According to ML-r2SCAN+rVV10, triclinic In1 Li6 Na6 Se13 Th3 in No. 2 has a DOS effective mass md* of the conduction band of 2.2 m0.
According to ML-r2SCAN+rVV10, Al4Ir3Au9S18O6 in C2/m has a DOS effective mass md* of the conduction band of 1.6 m0.
At the ML-r2SCAN+U level, orthorhombic Cs2 Li1 Mn1 S4 in No. 36 shows a DOS effective mass md* of the conduction band of 3 m0.
According to ML-r2SCAN+rVV10, ThS2Br2 in C2/m has a DOS effective mass md* of the conduction band of 4 m0.
At the ML-r²SCAN level, tetragonal H10 Mg3 Rb4 in No. 139 shows a DOS effective mass md* of the conduction band of 0.9 m0.
At the ML-r²SCAN level, monoclinic Cr1 O6 Rb3 Sc2 in No. 12 shows a DOS effective mass md* of the conduction band of 3 m0.
According to ML-r2SCAN+rVV10, monoclinic Ba2 Pa1 S6 Tl3 in No. 12 has a DOS effective mass md* of the conduction band of 16 m0.
At the ML-r²SCAN level, triclinic Ce1 Gd2 O6 Rb2 in No. 2 shows a DOS effective mass md* of the conduction band of 38 m0.
At the ML-r²SCAN level, cubic urania shows a DOS effective mass md* of the conduction band of 7 m0.
At the ML-r2SCAN+rVV10 level, triclinic C12H10INO in No. 2 shows a DOS effective mass md* of the conduction band of 6 m0.
At the ML-r²SCAN level, LiCd2AlSiP4 in P-1 shows a DOS effective mass md* of the conduction band of 0.6 m0.
At the ML-r2SCAN+rVV10 level, monoclinic C7H2Cl3N in No. 14 shows a DOS effective mass md* of the conduction band of 6 m0.